Within an ML model of a dielectric-dependent hybrid+SOC, the PbHfO₃–PbZrO₃ heterointerface on KTa₀.₂₅Nb₀.₇₅O₃(001) (remark: this method failed a lab check) is found to have a VBM of the first layer relative to the second layer of -0.04 eV.

Within an ML model of a dielectric-dependent hybrid+SOC, the β-Al₁.₅In₀.₂₅Ga₀.₂₅O₃–β-Ga₁.₂₅Al₀.₇₅O₃ heterointerface on β-AlIn₀.₂₅Sc₀.₇₅O₃(2̄01) (remark: this method failed a lab check) is found to have a VBM of the first layer relative to the second layer of -0.06 eV.

Within an ML model of a dielectric-dependent hybrid+SOC, La0.5Y0.5Al0.5Sc0.5O3/PbTi0.25Ge0.75O3 on GdScO3(001) (remark: this method failed a lab check) is found to have a VBM of the first layer relative to the second layer of -1.04 eV.

Within an ML model of a dielectric-dependent hybrid+SOC, the Sr₀.₅Ba₀.₅HfO₃–NaSbO₃ heterointerface on Ba₀.₅Ca₀.₅TiO₃(001) (remark: this method failed a lab check) is found to have a VBM of the first layer relative to the second layer of 0.44 eV.

Within an ML model of a dielectric-dependent hybrid+SOC, K0.5Na0.5Nb0.75Sb0.25O3/Ba0.5Sr0.5Zr0.25Hf0.75O3 on PbZr0.25Sn0.75O3(001) (remark: this method failed a lab check) is found to have a VBM of the first layer relative to the second layer of 0.44 eV.

Within an ML model of a dielectric-dependent hybrid+SOC, KTa0.5Sb0.5O3/BiAl0.25Sc0.75O3 on NdGaO3(001) (remark: this method failed a lab check) is found to have a VBM of the first layer relative to the second layer of -1.62 eV.

the YInO₃–NaSbO₃ heterointerface on AgTa₀.₂₅Sb₀.₇₅O₃(001) was studied in an ML model of a dielectric-dependent hybrid+SOC (remark: this method failed a lab check), where its VBM of the first layer relative to the second layer equals 0.95 eV.

β-Al0.5In0.5GaO3/β-Al0.5Ga1.5O3 on β-Al0.5Ga1.5O3(001) was studied in an ML model of a dielectric-dependent hybrid+SOC (remark: this method failed a lab check), where its VBM of the first layer relative to the second layer equals 0.27 eV.